Surrogate-model predictions

Formula & Space group & Case & Functional & Result \\
\hline
SiC & P63mc & Bi migration by the interstitial mechanism, 4H, charge 0 & estimated HSE06 & diffusion barrier 1.94 eV \\
HfZrO4 & Pc & Fe migration by the interstitial mechanism, ordered ferroelectric, charge +3 & ML-estimated HSE06 & diffusion barrier 2.56 eV \\
hcp Ru & - & Al_Ru with a neighbouring V_Ru & ML-estimated r2SCAN & migration barrier 2.12 eV \\
SiO2 & P3221 & B_int, q = +1, α-quartz & ML-estimated HSE06 & long-range migration barrier 1.69 eV \\
bulk 2H-WSe2 & - & Ta_int, q = +1 & surrogate r2SCAN & migration barrier 1.69 eV \\
ZnSe & - & F_int carrying total charge +1, zinc-blende & ML-r2SCAN & migration enthalpy 1.04 eV \\
rutile GeO2 & - & Fe interstitial carrying total charge +2 & ML-HSE06 & migration barrier 0.77 eV \\
In0.5Ga0.5As, with In and Ga in alternate (001) planes (the real alloy is mostly random) & - & Hf(i)(+4) & ML-estimated r2SCAN & activation energy for migration 1.56 eV \\
bixbyite Sc2O3 & - & Nb_Sc + V_Sc complex [-2] & surrogate r2SCAN & long-range migration barrier 3.18 eV \\
Al2O3 & R-3c & Sb migration by the interstitial mechanism, corundum, charge +3 & surrogate HSE06 & migration enthalpy 2.91 eV \\
Cu2O & - & W_i^+4, cuprite & ML-predicted HSE06 & migration barrier 1.1 eV \\
TaC & - & vacancy-mediated Si_Ta (V_Ta partner), rock-salt & ML-predicted r2SCAN & migration enthalpy 4.67 eV \\